* amorphous Ta53Ba21La14Ge12 oxide: ML-r²SCAN (remark: a learned potential made the glass) static relative permittivity 16
* amorphous Ge0.2Sb0.42Te0.38: ML-r²SCAN (remark: a learned potential made the glass) static relative permittivity 42
* amorphous Hf0.42Ba0.34Si0.24O1.66: ML-r²SCAN (remark: a learned potential made the glass) static relative permittivity 13
* amorphous Ti0.79Nb0.16Si0.05O2.08: ML-r²SCAN (remark: a learned potential made the glass) static relative permittivity 28
* amorphous La42Mo40Nb18 oxide: ML-r²SCAN (remark: a learned potential made the glass) static relative permittivity 18
* amorphous B0.43Si0.33P0.19Na0.05O1.8: ML-r²SCAN (remark: a learned potential made the glass) static relative permittivity 4.1
* amorphous Zr0.58Ga0.26In0.16O1.79: ML-r²SCAN (remark: a learned potential made the glass) static relative permittivity 19
* amorphous Ge0.47Bi0.3Hf0.16Ti0.07O1.85: ML-r²SCAN (remark: a learned potential made the glass) static relative permittivity 15
* amorphous silicon-nitrogen-hydrogen (46 at.% Si, 20 at.% N and 34 at.% H, density 2.139 g/cm³): ML-r²SCAN (remark: a learned potential made the glass) static relative permittivity 9
* amorphous Ge72W28 oxide: ML-r²SCAN (remark: a learned potential made the glass) static relative permittivity 6.7
* amorphous Zr90Ba10 oxide: ML-r²SCAN (remark: a learned potential made the glass) static relative permittivity 22
* amorphous Al0.6Si0.33Zn0.07O1.63: ML-r²SCAN (remark: a learned potential made the glass) static relative permittivity 7.0
* amorphous Si75Y25 oxynitride with 48% N: ML-r²SCAN (remark: a learned potential made the glass) static relative permittivity 10
* amorphous tungsten silicon aluminum oxynitride (Si/(W+Si+Al) = 0.29, Al/(W+Si+Al) = 0.05, N/(N+O) = 0.38): ML-r²SCAN (remark: a learned potential made the glass) static relative permittivity 12
* amorphous Bi0.7Si0.3O1.65: ML-r²SCAN (remark: a learned potential made the glass) static relative permittivity 20
* amorphous Si51Al35Sn14 oxide: ML-r²SCAN (remark: a learned potential made the glass) static relative permittivity 6.2
* amorphous silicon aluminum oxynitride (Al/(Si+Al) = 0.46, N/(N+O) = 0.31): ML-r²SCAN (remark: a learned potential made the glass) static relative permittivity 7.3
* amorphous titanium aluminum oxynitride (Al/(Ti+Al) = 0.36, N/(N+O) = 0.85): ML-r²SCAN (remark: a learned potential made the glass) static relative permittivity 25
* amorphous Y56Ta40P4 oxide: ML-r²SCAN (remark: a learned potential made the glass) static relative permittivity 19
* amorphous Bi0.55Zr0.45O1.72: ML-r²SCAN (remark: a learned potential made the glass) static relative permittivity 25
* amorphous Ta0.87Nb0.13Ox: ML-r²SCAN (remark: a learned potential made the glass) static relative permittivity 20
* amorphous Ti0.6Ta0.25Y0.15O2.05: ML-r²SCAN (remark: a learned potential made the glass) static relative permittivity 26
* amorphous Ta48Ga45La7 oxide: ML-r²SCAN (remark: a learned potential made the glass) static relative permittivity 15
* amorphous Hf0.58Zr0.22Al0.2O1.9: ML-r²SCAN (remark: a learned potential made the glass) static relative permittivity 18
* amorphous Ge0.16Se0.31S0.53: ML-r²SCAN (remark: a learned potential made the glass) static relative permittivity 6.0
* amorphous Al0.56Na0.2B0.17Ti0.07O1.34: ML-r²SCAN (remark: a learned potential made the glass) static relative permittivity 7.4
* amorphous Si59Al36Mg5 oxide: ML-r²SCAN (remark: a learned potential made the glass) static relative permittivity 5.2
* amorphous Ti32Zr27La22Ni19 oxide: ML-r²SCAN (remark: a learned potential made the glass) static relative permittivity 23
* amorphous Ti0.62La0.38O1.81: ML-r²SCAN (remark: a learned potential made the glass) static relative permittivity 26
* amorphous hafnium lanthanum oxynitride (La/(Hf+La) = 0.34, N/(N+O) = 0.47): ML-r²SCAN (remark: a learned potential made the glass) static relative permittivity 25
* amorphous Ge0.34Te0.44S0.22: ML-r²SCAN (remark: a learned potential made the glass) static relative permittivity 18
* amorphous Ti0.8Ba0.2O1.8: ML-r²SCAN (remark: a learned potential made the glass) static relative permittivity 25